| Formula | Space group | Case | Functional | Remark | Result |
|---|---|---|---|---|---|
| Nb2CS2/single-layer GaSe contact | - | - | ML-r2SCAN+rVV10 with HSE06 band edges | this method failed a lab check | electron injection barrier 2.23 eV |
| WSi2/ZnO (0001) | - | - | ML-r²SCAN | - | interfacial energy -0.26 J m⁻² |
| YSiTaOx glass (Y:Si:Ta = 45:31:24) | - | - | ML-r²SCAN | a learned potential made the glass | formation energy -3.33 eV/atom |
| triclinic Zn2Be6MgTe7Se2 | P-1, #2 | - | ML-r²SCAN | - | high-frequency dielectric constant ε_∞ (r2SCAN) 6.55 |
| Fm-3m PbS (100) on Fm-3m HfC (100) | - | - | ML-r2SCAN+rVV10 | this method failed a lab check | ideal work of separation (W_sep) 0.96 J m⁻² |
| Ga–Ge–Te–S glass (24 at.% Ga, 31 at.% Ge, 14 at.% Te and 31 at.% S) | - | - | an ML model of a learned potential | - | mass density (ρ) 4.26 g/cm^3 |
| orthorhombic Ag10Tl2PaHfTe5 | Fddd, #70 | - | ML-HSE | - | estimated E_gap 0.00 eV |
| TaPd2/Ge (110) | - | - | ML-r²SCAN | - | interfacial energy 0.42 J m⁻² |
| Zr–As–Se glass (7 at.% Zr, 47 at.% As and 46 at.% Se) | - | - | ML-r2SCAN with HSE06's shift | a learned potential made the glass; this method failed a lab check | estimated E_g (Tauc) 1.37 eV |
| Mg3Ga | Pm-3m | - | ML-r²SCAN | - | shear modulus G 25.2 GPa |
| orthorhombic Fe2Te | Imma, #74 | - | ML-r²SCAN | - | estimated E_gap 0.00 eV |
| Zr5In5Cu5Te12S8 | Cmcm | - | ML-r2SCAN+rVV10 | - | estimated E_gap 0.24 eV |
| Nb | Im-3m | dilute Sn solute | ML-r²SCAN | - | heat of solution ΔH_sol from the pure element -0.80 eV |
| Ga–Te glass (53 at.% Ga and 47 at.% Te) | - | - | ML-r2SCAN+rVV10 | a learned potential made the glass | formation energy -0.26 eV/atom |
| cubic Bi4Ge3O12 (BGO) | I-43d, #220 | Ru atom occupying a Ge lattice site | ML-HSE | further charges may be stable | acceptor ionization energy (0/1-) 3.02 eV |
| amorphous SiO2/HfO2 with an oxide layer of 50% In and 50% Ga | - | - | ML-r²SCAN | a learned potential made the glass; this method failed a lab check; the HfO2 is largely crystalline | ΔV_T -0.038 V |